- Ti (titanium) (P6_3/mmc), dilute limit of Zn doping: ML-r2SCAN heat of solution from its element -0.25 eV
- bilayer SrBr2: ML-r2SCAN+rVV10 (remark: this method failed a lab check) work of separation 0.219 J/m²
- monolayer MoSSe (S side down) on VTe2: ML-r2SCAN+rVV10 unrelaxed work of separation 0.30 J/m²
- YTiPdAl (P1): ML-r2SCAN energy of formation -0.57 eV per atom
- C4H6O6Zn (P2_1/c): ML-r2SCAN+rVV10 hole mass 4.5 m_e
- Fm-3m Pd(111) on Fm-3m PbS(100): ML-r2SCAN+rVV10 (remark: this method failed a lab check) work of separation 1.78 J/m²
- cubic KCl(100) deposited on hexagonal LiO(11-20): ML-r2SCAN+rVV10 (remark: this method failed a lab check) work of separation 0.45 J/m²
- InCu2BSe4(001) (I-42m), from the bulk band edges: ML-HSE06 ionization potential 5.07 eV